| crystal | symmetry | system | functional | remark | result |
|---|---|---|---|---|---|
| (010) AgNaSb2O4 surface | Pc | - | ML-r2SCAN+rVV10 | - | surface energy γ 0.4 J/m² |
| (110) InPt2La2 surface | Cmmm | - | ML-r2SCAN | - | chlorine adsorption energy calculated with the r²SCAN functional -2.6 eV |
| 51.4ZnO·36.9SiO2·6.7In2O3·5Ga2O3 glass | - | - | ML-r2SCAN | a learned potential made the glass | ε(0) 10 |
| Zn2YNaTe4 | Cc | - | ML-r2SCAN+rVV10 | - | conduction-band effective mass 0.5 m_e |
| K3TiO3Se | P21/m | Na on K's site, in the growth that favours it most | ML-r2SCAN with HSE06 band edges | further charges may be stable | formation energy (E_F = E_g/2) 0.1 eV |
| Sr2MnAlO5 | Ima2 | - | ML-r2SCAN+U | without LO-TO splitting | highest Γ-point phonon frequency 822 cm-1 |
| WSc2O6 | P42/mnm | La atom occupying a Sc lattice site | ML-r2SCAN with HSE06 band edges | further charges may be stable | (0/+) donor level above the valence band 0.6 eV |
| interface of In0.5Al0.3125Ga0.1875As with In0.5Ga0.5As, pseudomorphic on GaAs(001) | - | - | ML-HSE06 + SOC | this method failed a lab check | barrier height for electrons going from In0.5Al0.3125Ga0.1875As to In0.5Ga0.5As -0.3 eV |
| ZnI2 | R-3m | (10-110) surface, from the bulk band edges | ML-r2SCAN+U+rVV10 | - | valence band maximum below the vacuum level 6.4 eV |
| Sn2ZnSiO5 | P212121 | - | ML-r2SCAN+rVV10 | - | isotropic average of the lattice thermal conductivity tensor at 300 K without isotopic disorder (phonon Boltzmann equation, r2SCAN meta-GGA) 1.3 W/m·K |
| TiO2 | I41/amd | interstitial H | an ML model of the study of a defect (r2SCAN, against HSE06's band edges) | further charges may be stable | defect formation energy E_f (E_F at midgap, most favorable chemical potentials) -0.5 eV |
| Be27PoS26 | F-43m | - | ML-HSE06 with spin-orbit coupling where it matters, averaged at 300 K, over all directions | - | ⟨m_h*⟩ (HSE06) 0.7 m_e |
| IrRhYGe2 | I-4m2 | - | ML-r2SCAN | - | ω_p 4.3 eV |
| C14H10O4 | P2/c | - | ML-r2SCAN | - | static ε_r 4.3 |
| interface of Si0.75Ge0.25 with Si0.84375Ge0.125Sn0.03125, pseudomorphic on GaAs(001) | - | - | ML-HSE06 + SOC | this method failed a lab check | barrier height for electrons going from Si0.75Ge0.25 to Si0.84375Ge0.125Sn0.03125 0.0 eV |
| Rb2Si4O9 | P63/m | at 300 K | ML-r2SCAN | - | isotope-pure lattice thermal conductivity (LTC) 5 W/m·K |
| (011) MnCrSi4 surface | F222 | - | ML-PBEsol | - | surface energy γ 2.2 J/m² |
| In5CuK4Se10 | Cc | Se on the Cu site | ML-r2SCAN+rVV10 with HSE06 band edges | further charges may be stable | (−/0) acceptor level above the valence band 0.9 eV |
| CaNiO2 | Cmcm | Ca migration by the vacancy mechanism, charge: 2, path: the easiest | ML-HSE06 on a learned potential's paths | - | E_mig 1.1 eV |
| NaSbO3 | Fd-3m | - | ML-r2SCAN | - | conduction-band effective mass 0.3 m_e |
| Sr2HfVO6 | P-1 | - | ML-r2SCAN+U and HSE06 | - | clamped-ion dielectric permittivity ε(∞) 4.6 |
| Fe2Zn3SiS8 | P212121 | - | ML-r2SCAN | - | clamped-ion dielectric permittivity ε(∞) 6.9 |
| BiInBa2O | P21/m | O interstitial | ML-HSE06 | further charges may be stable | (0/+) donor level above the valence band 0.0 eV |
| (11-20) MgTiSr3O6 surface | R-3c | - | ML-r2SCAN | - | hydrogen adsorption energy calculated with the r²SCAN functional 0.2 eV |